# Estimates from a network trained on simulations for possibly hypothetical materials

## Mg2ScCr3S8 (space group R-3m)
ML-DFT (r2SCAN) results
remark: without LO-TO splitting
highest-frequency Γ mode without LO–TO splitting: 382 cm-1